Predictions of a model fitted to DFT for known or invented materials.

The (110) surface of Pd4H (Pm-3m) was studied in ML-r²SCAN, where its surface energy σ equals 1.57 J m-2. The (101̄1) face of yttrium vanadium rhodium boride (YVRh₃B) (P6/mmm) was studied in ML-r²SCAN, where its surface energy σ equals 2.08 J m-2.